Estimates only: a machine-learned model predicted what each named method would give, and no value below is a calculation or measurement. Some random noise has been added.

The relaxed interfacial work of separation that ML-r2SCAN+rVV10 assigns to the Nb (110)-on-ZrO2 (100) (polar orthorhombic hafnia type) interface carrying 11.7 O atoms per square nanometre (remark: this method failed a lab check: a work of adhesion's change between two substrates) is about 1.4 J m⁻².
System: a single Ga atom replacing Si at the interface of Pt7Cu on Si (110) (remark: an idealized interface); functional: ML-r2SCAN; interfacial segregation energy: -0.8 eV.
With the ML-HSE06 functional, the Eb for neutral defects (energy released on pairing) for an Al substitutional on Cd adjacent to a P substitutional on Te (Al_{Cd}–P_{Te}) in zinc-blende CdTe (F-43m) works out to 1.95 eV.
With exchange and correlation described by ML-HSE06, the full dissociation energy (cost of separating the cluster into a vacancy and individual dopants, all neutral) for the Sn2Si2V complex in diamond-cubic Ge (Fd-3m) is 1.2 eV.
The ML-HSE06 value of the binding energy of the complex (neutral pair from neutral constituents, positive = bound) for a Ba_{Ge}-Oᵢ pair in zinc-blende Si₀.₅Ge₀.₅ (atomically ordered alloy) is about 2.6 eV.
With the ML-r2SCAN+rVV10 functional, the separation energy per unit area (after relaxation, impurity kept on the side that minimizes the energy) for the Ru (0001)-on-HfO2 (001) (tetragonal zirconia type) interface carrying a sheet density of 6.5e14 F atoms per cm² (remark: this method failed a lab check: a work of adhesion's change between two substrates) works out to about 2.8 J m⁻².
ML-HSE06 E_bind (isolated defects minus complex) for neutral defects for a nearest-neighbor Al_{Ge}–Zr_{Ge} pair in diamond-cubic germanium: 0.2 eV.
The ML-HSE06 functional places the E$_{b}$ (neutral defects, positive = bound) for the hydrogen–tellurium complex (HAs–TeAs) in CuAu-type In$_{0.5}$Ga$_{0.5}$As (atomically ordered alloy) at 0.91 eV.
